- Nd2Co3C9 (neodymium cobalt carbide) (Cmcm): ML-r²SCAN formation energy -0.1 eV/atom
- a-SiO2/a-HfO2 interface with Au–Rb oxide interlayer (cation ratio 50:50): ML-r²SCAN (remark: a learned potential made the glass; this method failed a lab check; the HfO2 is largely crystalline) threshold voltage shift ΔVth -1.49 V